Machine-learning estimates, not calculations

Ce (001) on SrO (110) (rock salt type) by ML-r²SCAN+rVV10 (remark: this method failed a lab check: a work of adhesion's change between two substrates) → W_sep 1.78 J m⁻²
Fm-3m Al(111) on Pnma Ir2Si(010) by ML-r²SCAN+rVV10 → W_sep 4.06 J m⁻²
Fm-3m Al(111) on P63/mcm Zr5Al3C(0001) by ML-r²SCAN+rVV10 → W_sep 2.89 J m⁻²
P4/mmm Ba2Nb5O9(001) on P41212 SiO2(100) by ML-r²SCAN+rVV10 (remark: this method failed a lab check: work of separation) → W_sep 2.16 J m⁻²